ML estimates for known or invented materials.

Crystal & Symmetry & Functional & Vibrational free energy (100 K) [meV/atom] \\
\hline
MgZnS2 & Pmn21 & ML-r2SCAN+rVV10 & 40.1 \\
niobium titanium phosphate & R3c, rhombohedral & ML-DFT (r2SCAN) & 93.0 \\
Fr2Li3I5 & P2/m & ML-r2SCAN+rVV10 & 6.7 \\
Cs$_{3}$Ba$_{7}$Ti$_{9}$N$_{2}$ & Cmme, orthorhombic & ML-DFT (r2SCAN) & 17.5 \\
Ge$_{2}$OBrF & P6$_{3}$mc, hexagonal & ML-DFT (r2SCAN) & 33.2 \\
Ba$_{2}$LaO$_{3}$Br & Pmn2$_{1}$, orthorhombic & ML-DFT (r2SCAN) & 28.7 \\
FeRh$_{2}$B & Pnma, orthorhombic & ML-DFT (r2SCAN) & 44.2 \\
FePdOW & P4/nmm, tetragonal & ML-DFT (r2SCAN) & 38.7 \\
YTiGe2O7 & C2 & ML-r2SCAN+U & 70.5 \\
Ga$_{2}$SeS$_{2}$ & P2$_{1}$/c, monoclinic & ML-r2SCAN+rVV10 & 33.2 \\
magnesium titanium phosphate & R$\bar{3}$, rhombohedral & ML-DFT (r2SCAN) & 93.6 \\
Fe$_{3}$MnF$_{8}$ & Cm, monoclinic & ML-r2SCAN+U & 44.8 \\